Values estimated by a neural network for known or invented materials

Task: estimate the ML model of a learned potential result for amorphous Al59S41 oxynitride with 23% N.
Answer: dens. 3.0 g/cm³

Q: What does an ML model of a learned potential give for Si₀.₄₇Ta₀.₃₇Al₀.₁₆OxNy glass (N/(N+O) = 0.38)?
A: The dens. is 4.9 g/cm³.

Q: What does an ML model of a learned potential give for Sr₀.₆₂Si₀.₂₉Mg₀.₀₉OxNy glass (N/(N+O) = 0.23)?
A: The dens. is 4.0 g/cm³.

Q: What does an ML model of a learned potential give for Si₀.₄₄Ta₀.₃₆Y₀.₁₈Sc₀.₀₂OxNy glass (N/(N+O) = 0.09)?
A: The dens. is 4.9 g/cm³.

Q: What does an ML model of a learned potential give for Mg₀.₄₄Al₀.₃₈Ta₀.₁₃Si₀.₀₅O₁.₄₃₅ glass?
A: The dens. is 3.9 g/cm³.

Task: estimate the ML model of a learned potential result for Ga₀.₅₃Mg₀.₄₇O₁.₂₆₅ glass.
Answer: dens. 3.7 g/cm³

Q: What does an ML model of a learned potential give for As₃₂Ga₁₂Ge₁₅S₄₁ glass?
A: The dens. is 3.7 g/cm³.

Task: estimate the ML model of a learned potential result for Ge₁₇Se₇₃Te₁₀ glass.
Answer: dens. 4.2 g/cm³

Task: estimate the ML model of a learned potential result for B₂O₃ glass.
Answer: dens. 2.3 g/cm³

Q: What does an ML model of a learned potential give for amorphous As51Ti45Sr4 oxynitride with 30% N?
A: The dens. is 4.3 g/cm³.

Task: estimate the ML model of a learned potential result for amorphous Sb10Si7S74Se9.
Answer: dens. 2.6 g/cm³

Q: What does an ML model of a learned potential give for amorphous Si36Y34Sr30 oxynitride with 32% N?
A: The dens. is 4.2 g/cm³.

Task: estimate the ML model of a learned potential result for Si₀.₄₄Y₀.₂₈Al₀.₁₇Ti₀.₁₁OxNy glass (N/(N+O) = 0.06).
Answer: dens. 3.4 g/cm³

Q: What does an ML model of a learned potential give for Ga₁₄Se₅₀Si₆Te₃₀ glass?
A: The dens. is 4.7 g/cm³.

Q: What does an ML model of a learned potential give for amorphous Se58Mg21Ta21 oxide?
A: The dens. is 4.4 g/cm³.

Task: estimate the ML model of a learned potential result for Si₀.₉₂Sr₀.₀₈OxNy glass (N/(N+O) = 0.33).
Answer: dens. 2.7 g/cm³

Q: What does an ML model of a learned potential give for Al₀.₅₃Si₀.₄₇OxNy glass (N/(N+O) = 0.34)?
A: The dens. is 2.8 g/cm³.

Q: What does an ML model of a learned potential give for Si₀.₆₃La₀.₃₇OxNy glass (N/(N+O) = 0.24)?
A: The dens. is 4.2 g/cm³.

Task: estimate the ML model of a learned potential result for amorphous As36Sb18Ge5S41.
Answer: dens. 3.9 g/cm³

Task: estimate the ML model of a learned potential result for amorphous Si49Ta35Co16 oxide.
Answer: dens. 4.1 g/cm³

Task: estimate the ML model of a learned potential result for Ge₂₈Se₆₅Te₇ glass.
Answer: dens. 4.0 g/cm³

Task: estimate the ML model of a learned potential result for Ga₀.₉₃Sc₀.₀₇O₁.₅ glass.
Answer: dens. 4.3 g/cm³

Q: What does an ML model of a learned potential give for Si₀.₆₅Ta₀.₂La₀.₁₅O₂.₀₂₅ glass?
A: The dens. is 3.9 g/cm³.

Q: What does an ML model of a learned potential give for Al₀.₅₈Si₀.₄₂OxNy glass (N/(N+O) = 0.3)?
A: The dens. is 2.8 g/cm³.

Q: What does an ML model of a learned potential give for Al₀.₄₆Si₀.₃₂Ta₀.₂₂O₁.₈₈ glass?
A: The dens. is 3.7 g/cm³.

Task: estimate the ML model of a learned potential result for Sb₄₁Se₄₈Si₁₁ glass.
Answer: dens. 4.8 g/cm³

Task: estimate the ML model of a learned potential result for Si₀.₆₂Ta₀.₃₄Ti₀.₀₄O₂.₁₇ glass.
Answer: dens. 3.8 g/cm³

Task: estimate the ML model of a learned potential result for Al₀.₅₅Si₀.₄₁Sr₀.₀₄OxNy glass (N/(N+O) = 0.23).
Answer: dens. 2.9 g/cm³

Task: estimate the ML model of a learned potential result for As₂₇Se₆₄Si₉ glass.
Answer: dens. 3.9 g/cm³

Task: estimate the ML model of a learned potential result for Ge₄₂Te₅₈ glass.
Answer: dens. 5.4 g/cm³

Q: What does an ML model of a learned potential give for As₆₆S₃₄ glass?
A: The dens. is 3.7 g/cm³.

Task: estimate the ML model of a learned potential result for amorphous Al52La25Ge23 oxide.
Answer: dens. 4.1 g/cm³